Formula & Symmetry & System & Functional & Remark & Result \\
\hline
cubic ordered Zn₀.₇₅Mg₀.₂₅Te & P-43m & Te-on-Zn antisite defect (Te_Zn) & ML-r²SCAN+rVV10 with HSE06 band edges & further charges may be stable & acceptor ionization energy (0/-1) 1.54 eV \\
non-crystalline Zr₀.₅₂Se₀.₃₂Sb₀.₁₆ & - & - & ML-r²SCAN+rVV10 & a learned potential made the glass & mass density ρm 6.24 g/cm3 \\